Output of a DFT surrogate for possibly hypothetical materials.

We ran ML-r2SCAN+rVV10 on CdH24C30I2N6 [#4] and found that its hole mass is 5.0 m_e.

When GdTe2Tl [#166] is calculated with ML-r2SCAN+rVV10, the hole mass is 0.238 m_e.

When AsInSeZn [#160] is calculated with ML-HSE06 with spin-orbit coupling where it matters, averaged at 300 K, over all directions, the mean hole mass in HSE06 is 0.36 mₑ.

We ran ML-r2SCAN+rVV10 on CsLi3O8Rb12 [#12] and found that its hole mass is 10.1 m_e.

We ran ML-DFT-r2SCAN on BaCaGe2O6 [#82] and found that its hole mass is 5.5 m_e.

We ran ML-r2SCAN, without spin-orbit coupling, averaged at 300 K, over all directions on Mg2O8Si3 [#212] and found that its mean hole mass is 11.3 mₑ.

When C23H12OF2 [#5] is calculated with ML-r2SCAN+rVV10, the hole mass is 7.7 m_e.

When GdO6Pb2Sb [#12] is calculated with ML-DFT-r2SCAN, the hole mass is 1.34 m_e.